At the ML-r2SCAN meta-GGA level, Lu3Sn in contact with zirconia (remark: a learned potential made the glass) shows a rigid work of separation of 4.1 J m⁻².
At the ML-r²SCAN, quasi-harmonic to first order level, Ta3Al2N (Aea2) shows a r²SCAN orientation-averaged coefficient of linear thermal expansion at 300 K of 6 ppm/K.
According to an ML model of a dielectric-dependent hybrid + spin-orbit coupling, the β-Al1.25In0.5Ga0.25O3–β-Al0.5In0.25Ga1.25O3 heterointerface on a (010) β-Al0.25Ga1.75O3 substrate (remark: this method failed a lab check) has a conduction-band offset (second layer minus the first layer) of -0.2 eV.
According to ML-HSE06 hybrid DFT, substitutional gallium on the zinc site (GaZn) in Mo2ZnO7 (#4) (remark: further charges may be stable) has a (+1/0) CTL above the VBM of 3.8 eV.
At the ML-r²SCAN+rVV10 with HSE06 band edges level, the potassium chloride (110)–hafnium(0001) interface shows an electron Schottky barrier of 1.5 eV.
According to ML-r2SCAN meta-GGA, InPdF5 (#52) has an effective mass of a hole (m*h) of 6 m₀.
According to ML-r²SCAN with HSE06 band edges, V on Zn's site in ZnO (F-43m) (in the growth that favours it most) (remark: further charges may be stable) has a formation energy for EF in the middle of the band gap of -0.9 eV.
At the ML-r²SCAN with HSE06 band edges level, interstitial Li in Li34Mg4P6S3N6 (I41md) (in the growth that favours it most) (remark: further charges may be stable) shows a formation energy for EF in the middle of the band gap of 0.3 eV.
According to ML-r2SCAN meta-GGA, Mg3ScPt2FeGe2 (Amm2) has an ωp of 2.6 eV.
According to ML-r²SCAN+U, Au5CrTiCl11 (#31) has an effective mass of a hole (m*h) of 2.8 m₀.
According to ML-r²SCAN+U+rVV10, CrF2 (#61) (remark: without LO-TO splitting) has a highest optical phonon frequency at Γ of 551 cm-1.
At the ML-r2SCAN meta-GGA level, AlY4C2Se (#187) shows an E_f of -0.8 eV per atom.
At the ML-r2SCAN meta-GGA level, the interface between YRh5 and AlGaN2(0001) shows an interfacial energy of 0.4 J m⁻².
According to ML-HSE06 + spin-orbit coupling, the Zn0.25Mg0.75S0.625Te0.375–ZnCdTe (Zn fraction 0.9375) heterointerface on a (110) GaAs substrate (remark: this method failed a lab check) has a conduction-band offset (second layer minus the first layer) of 0.2 eV.
At the ML-r2SCAN meta-GGA level, Sn3PdBa (#160) shows an ωp of 4.3 eV.
At the ML-r2SCAN meta-GGA level, tin dissolved at low concentration in V (#217) shows a solution energy referenced to the solute's elemental chemical potential of -0.5 eV.